Im-3m V(110) on R-3m Bi(01-12) by ML-r2SCAN+rVV10 -> contact potential 0.87 eV
SrPIrSi2 (I-4m2, #119) by ML-DFT (r2SCAN) -> absorption of a small sphere in water (400 to 700 nm) 17.6 μm²/μm³
ZrCoI6 (R-3, #148) by ML-hybrid DFT (HSE06) -> electronic polarisability 41.5 Å³ per formula unit
Ni6AsSe2 (P-62m, #189) by ML-DFT (r2SCAN) -> lowest plasma frequency 2.72 eV
InZn3Y4 (Cmcm, #63) by ML-DFT (r2SCAN) -> bulk over shear modulus 1.77
Lu4CuEr2O10 (C2/c, #15) by ML-DFT (r2SCAN) -> elastic constant (C66) 68.5 GPa
Ag4Zr (I4/m, #87) by ML-DFT (r2SCAN) -> mean sound speed 2.22 km/s
K3C2O6 (Pnnm, #58) by ML-DFT (r2SCAN) -> cohesive energy 4.91 eV/atom
Au2MgO4 (P42/mmc, #131) by ML-r2SCAN+U -> gap slope with pressure 6 meV/GPa
Cu2Zn13Y3Si4 (I-4m2, #119) by ML-DFT (r2SCAN) -> universal anisotropy index 0.148
V2Ni2SrO8 (I41cd, #110) by ML-r2SCAN+U and HSE06 -> elastic constant (C33) 166 GPa
SrCa3F8 (I4/mmm, #139), (211)-oriented surface, from the bulk band edges by ML-hybrid DFT (HSE06) -> electron affinity 0.00 eV